Learned estimates of DFT results for materials that may not exist

## CuBeSrAs2O8 (space group #2)
ML-r2SCAN results
conduction-band effective mass: 26.0 m0